- CoGd4PdTe7 [#107]: ML-r2SCAN+rVV10 formation energy -1.23 eV/atom